Estimates, from a fitted model

compound | ML-estimated elastic stiffness constant C11 [GPa]
F2 | 6.3
Mn3NiP2O9 | 176
Be6Si4GeS16 | 93
BaSr2Fe2Se5 | 67
SrAl5Te4P3S12 | 45.2
NiGa2F0.06O3.94 | 267
SrTi0.92Nb0.08O3 | 301
AlAsSe4 | 34.1
CrCoPt | 297
Cr2TaSbO8 | 313
Ba0.0162Mg0.069Ca0.0648Al1.9Fe2.925Si3O12 | 302
Ta0.93Sn0.07 | 274
Zn0.92Hg0.08S | 110
LaCu3B2 | 204
CsTa(HO2)2 | 76
Se2F3 | 22.0
potassium hexabromopalladate(IV) | 22.2
Mo3Sb6.7Te0.3 | 181
ordered Mg2Si0.5Ge0.5 | 120
La1.5Sr0.5CuO4 (I4/mmm) | 250
Cu0.97Au0.03 | 173
BP2I3Br6 | 14.2
LaHf3F15 | 131
TaNiPd | 271